Estimates, from a fitted model

For each compound: ML-estimated band gap [electron volts]; ML-estimated thermal conductivity [W m⁻¹ K⁻¹]
Ta0.5Nb0.5O2I (Pm-3m) 1.5 2.30
GeS$_{0.7}$Se$_{0.3}$ 1.4 1.44
EuCu0.95Ag0.05S2 1.6 1.55
Pr$_{0.64}$Gd$_{0.36}$AlO$_3$ 6.3 4.43
Cu$_2$Sn$_{0.4}$Si$_{0.6}$S$_3$ 1.7 1.43
Ca$_{0.015}$Sr$_{0.015}$ScCuO$_2$ 4.0 5.4
AsOsSe 1.0 10.8
Rb$_5$AlFeO$_5$ 2.4 1.10
NaCeS$_2$ 2.3 2.04
C$_2$FeN$_2$O$_2$ (C2/m) 3.4 3.92
Cd$_2$CuO$_2$F$_2$ 2.6 2.90
Sn$_{0.75}$Ba$_{0.25}$Bi$_6$Te$_{10}$ 0.20 0.83
In$_3$Cu$_2$SiTe$_7$ 1.0 1.47
K$_{0.2}$Tl$_{0.8}$PbI$_3$ 2.2 0.258
SrBe$_2$Si$_2$O$_7$ 7.8 3.97
KLu7S11 2.4 2.33